Source of all values: a machine-learned model estimating the named method's output, not calculations or measurements. Some random noise has been added.

For an interstitial W atom immediately neighbouring interstitial Na in Sc2O3 (Ia-3), the pair binding energy (neutral charge states, negative if unbound) expected from estimated HSE06 is -0.1 eV.
The entry for the Sn2B2V cluster in Si (Fd-3m) (remark: all defects neutral) records the estimated HSE06 cumulative binding energy as about 3.0 eV.
The estimated r2SCAN value of the interface segregation energy for the ZrRh3 (relaxed from COD 1539035)/Si(001) heterointerface hosting substitutional Sb (remark: an idealized interface) is -0.3 eV.
Going by estimated r2SCAN, the segregation energy (dopant energy at the best interface site minus that inside the semiconductor) for one S atom in an interstitial position where CoSi meets Si(111) (remark: an idealized interface) should be -2.26 eV.
The estimated HSE06 data give the binding energy (energy released when two neutral defects form a neutral pair) for a complex of a single Bi atom replacing O and one Be atom in place of a host La atom at nearest-neighbour separation in La2O3 as 3.04 eV.
For Ge occupying one Al site in the first coordination shell of a single Na interstitial in θ-Al2O3, the estimated HSE06 binding energy (energy released when two neutral defects form a neutral pair) is 0.1 eV.
Evaluating the relaxed separation work for the Pd(001)/C-ended WC(0001) (tungsten carbide structure) boundary decorated with C at a dose of 3.4e14 cm^-2 (remark: not checked against measurements) with estimated r2SCAN gives 3.5 J/m2.
